Estimates, from a fitted model

For each compound: ML-estimated band-gap energy [eV]; ML-estimated atomic volume [Å³ per atom]; ML-estimated compression modulus [GPa]; ML-estimated energy of formation [eV/atom]; ML-estimated room-temperature thermal conductivity [W/(m K)]
NaTbSe2, 2.96 25.8 40.7 -1.9 2.53
Al0.64In0.36N, 3.39 12.00 175 -1.0 21.0
CoAs4, 0.27 17.59 114 -0.21 7.5
BaCuAs2O7, 2.93 14.14 54 -1.8 2.22
SnIO (#59), 2.24 26.2 24.9 -1.1 1.76
KPCO, 3.49 20.8 16.5 -0.9 2.31
SrSn0.36Al0.64O3, 4.72 11.70 170 -3.0 4.07
HgBiTlSe3, 1.08 28.1 29.0 -0.33 0.319
AgCdSBr, 2.34 25.1 34.1 -0.61 0.61
CdSn3(SeCl2)2, 2.14 26.8 30.5 -0.9 0.57
Ga0.97Sb1.03Se0.006, 0.68 28.5 56 -0.21 23.6
AlAs0.991N0.009, 2.12 22.5 74 -0.58 46.4
GaTe0.07Se0.93, 1.99 24.7 35.0 -0.8 8.9
SnB2H2O3, 4.04 10.65 39.3 -1.6 5.1
NiO5SrYb2, 2.95 12.42 133 -3.0 3.36
CuInS1.8O0.2, 1.39 20.4 72 -0.64 2.71
Na2Nb4W4O19, 1.62 11.75 157 -2.5 2.87
CsSnBr0.12I1.88Cl, 1.54 41.5 15.5 -1.2 0.367
Na1.35Mg0.5Ge0.65Al0.5N3, 3.32 12.42 94 -0.59 3.93
Tm1.4Al0.6O3, 6.10 12.91 153 -3.8 4.83
RbB3P2Se10, 2.49 25.1 17.4 -0.37 1.31
Rb2Sb2Se6Ge, 1.52 31.2 18.6 -0.63 0.58
CdCu2Pt2Se2O3, 0.72 15.54 104 -0.58 2.38
Li0.2Cs0.8AgTe2, 0.63 34.1 20.0 -0.59 1.06